Approximate values: calculated results with some random noise added.

Modelling Br_i migration in bulk 2H-moly disulfide (q = -1) (remark: r2SCAN's barrier changed by -0.31 eV from the smaller supercell to the larger, so it may not be converged in the cell's size) with approximate r²SCAN, one finds that the 2D migration barrier in the (0 0 1) plane is about 0.82 eV.
If you need the barrier to long-range migration in three dimensions for Cu_i migration in zincblende gallium monoarsenide (q = +1), approximate r²SCAN gives 0.8 eV.
Applied to a boron-on-nitrogen antisite defect neighboring an aluminum-for-boron substitution (B_N–Al_B) in h-boron nitride (remark: Al_B–B_N(+4) may not be converged; B_N(+1) may not be converged), approximate HSE gives the binding energy of the complex for Fermi energy at the valence band edge (isolated defects minus complex) as 2.77 eV.
For Bi in place of As at the interface of AlAs on GaAs(001) (1.56×10¹⁴ per cm²), we find the approximate r²SCAN segregation energy from bulk GaAs to be 0.03 eV.
In this work, the formation energy of a vacancy for migration of the Zn_Au–V_Au pair in fcc gold at the approximate r²SCAN level is 0.89 eV.
The approximate r2SCAN+rVV10 with HSE06 band edges data give the VBO (film − the substrate) for Fdd2 Ag2O3(010) on I41/a CaMoO4(001) as 1.2 eV.
Approximate PBE0 puts the charge-state transition level (+1/-1) referenced to the VBM for the hydrogen interstitial neighboring a tin-for-hafnium substitution (H_i–Sn_Hf) in monoclinic hafnium(IV) oxide at 4.28 eV.
The predicted charge-state transition level (+2/+1) under the CBM for a silicon-on-carbon antisite defect neighboring a boron-for-carbon substitution (Si_C–B_C) in 4H-carborundum (remark: at or just beyond a band edge in HSE06), using approximate HSE, is about 2.66 eV.
For a δ-TaNi3 (001)/SiO2 (101) (P41212) junction (remark: this method failed a lab check: work of separation), the approximate r2SCAN+rVV10 work of separation per unit area is about 2.5 J/m^2.
Based on approximate r²SCAN, the max. ETS over solute jumps for migration of the Mn_Rh–V_Rh pair in fcc elemental rhodium is estimated at about 0.83 eV.
We report the approximate HSE barrier to long-range migration in three dimensions for Cu migration by the interstitial mechanism in GaP (F-43m, zinc-blende, charge +1) as 0.16 eV.
Our approximate HSE estimate of the metastable charge-state transition level (+1/0) under the CBM for a sulfur-for-oxygen substitution neighboring a lutetium-for-hafnium substitution (S_O–Lu_Hf) in monoclinic hafnium(IV) oxide (P21/c, no. 14) (remark: a level of Lu_Hf–S_O may be missing) is about 2.9 eV.
Method: approximate r²SCAN; property: max. ETS over solute jumps; structure: F migration by the vacancy mechanism in In2O3 (Ia-3, bixbyite, on O's site, paired with a vacancy of O, charge +1) (remark: r2SCAN's barrier changed by -0.48 eV from the smaller supercell to the larger, so it may not be converged in the cell's size; The final single points moved r2SCAN's barrier by +0.17 eV, so it depends on the k-points, or on which electronic state a run finds; At the lowest form or the saddle a carrier is only weakly bound, and spreads over much of the supercell); value: about 0.94 eV.
[approximate r²SCAN] The lowest energy found at a separation of 4.4 Å relative to the nearest-neighbor pair (charge state -2) for a germanium-for-zirconium substitution neighboring a carbon-for-oxygen substitution (Ge_Zr–C_O) in monoclinic zirconium(IV) oxide (P21/c, no. 14) is 1.41 eV.
The approximate HSE06 with spin–orbit coupling number for the change in electron Schottky barrier height of a-Ti0.33Si0.67/Si (contact sample 4, dopant: Sb_Si, plane 3, site 1, NN: 4 Si) is about -0.82 eV.
The short answer is that the approximate r2SCAN+rVV10 work of separation per unit area for a tetragonal AgAlSe2 (101)/tetragonal AgLaOS (102) junction is 0.32 J/m^2.
Going by approximate r²SCAN, the upper-bound estimate of the three-dimensional migration energy barrier for Mg migration by the interstitial mechanism in SiC (P63mc, 4H, charge +2) should be about 3.0 eV.
